Machine-learning estimates for materials that may not exist (not simulated directly)

We ran ML-r2SCAN with HSE06 band edges on Mg2La/Ge (100) (remark: this method failed a lab check) and found that its n-SBH is 0.30 eV.
We ran ML-DFT-r2SCAN on Rh2FeHf (space group Fm-3m, #225) and found that its plasma frequency ωp is 4.67 eV.